Crystal, Symmetry, Theory, λ at the reflectance dip [nm]
orthorhombic TiAl3C4, Immm, ML-r2SCAN, 463